formula, symmetry, method, B0 [GPa]
(S2)Bi2F6, Cmce, ML-r²SCAN+rVV10, 48
CsSbSn, Pnma, ML-r2SCAN meta-GGA, 9
S3Se2SnSr4, R-3m, ML-r2SCAN meta-GGA, 51
Cl6Li3Tl, R3, ML-r²SCAN+rVV10, 30
H30Mo18O2, P-1, ML-r²SCAN+rVV10, 105
AlCoPt10Sn2, Pmm2, ML-r2SCAN meta-GGA, 222
GeTc3, C2/m, ML-DFT (PBEsol), 282
B36Ir12Nd3Sc, Immm, ML-r2SCAN meta-GGA, 260
LaO9SbW2, C2/c, ML-r2SCAN meta-GGA, 42
As2BiCs4KSi, P21/m, ML-r²SCAN+rVV10, 14
LiNa3O6TeZn, R3, ML-r²SCAN+U, 86
Bi7Li6Se14, R-3, ML-r²SCAN+rVV10, 40
Ni6Rh2Pt, C2/m, ML-r2SCAN meta-GGA, 222
Ag3PtZn4, P4/mmm, ML-r2SCAN meta-GGA, 123
GeIrPt2, I-4m2, ML-r2SCAN meta-GGA, 253
Os2P6Ru4Sr3, I4/mmm, ML-r2SCAN meta-GGA, 99
Ti2MnFe4Cu8, I-42m, ML-r²SCAN+rVV10, 155
CaO12Ra3Sr6Zn2, P-1, ML-r²SCAN+rVV10, 90
CoCuPt6, Fm-3m, ML-r2SCAN meta-GGA, 248
Cu3Po2Rb3, R-3m, ML-r2SCAN meta-GGA, 14
Mo3Rh2Sb3, Imm2, ML-r2SCAN meta-GGA, 165
NaLa3GeS7, P63, ML-r2SCAN meta-GGA, 60
LaRu, Cmcm, ML-r2SCAN meta-GGA, 74
BaO6Ru2, I41/amd, ML-r2SCAN meta-GGA, 120
CoNNiOSr2, P4/nmm, ML-r²SCAN+rVV10, 101
C4Hf3Mg, C2/m, ML-r2SCAN meta-GGA, 209
Co4Ge6Sc, I-42m, ML-r2SCAN meta-GGA, 148
Ge4MgO15RuSr4, Pmm2, ML-r2SCAN meta-GGA, 93
Fe3S4Ti, R-3m, ML-r2SCAN meta-GGA, 76
ThCoSi, P-62m, ML-r2SCAN meta-GGA, 123
F4K2Mn, Pmmn, ML-r²SCAN+U, 44
GaO6Y3, Pnnm, ML-r2SCAN meta-GGA, 156